Predictions of a model fitted to DFT

Q: What does ML-r2SCAN shifted to the HSE06 gap give for orthorhombic Rb3LaF6 (#54)?
A: The direct absorption coefficient at 589 nm is 0.0 per μm.

Task: estimate the ML-r²SCAN result for Zr2GaSi2 (P4/mbm).
Answer: Pugh's ratio B/G 2.19

Task: estimate the ML-r²SCAN result for orthorhombic YNbB4 (#55).
Answer: cohesive energy 6.65 eV/atom

Task: estimate the ML-r2SCAN with HSE06's shift result for 56GeO2-29SiO2-15ZnO glass (mol%) (remark: a learned potential made the glass; this method failed a lab check).
Answer: n(633 nm) 1.626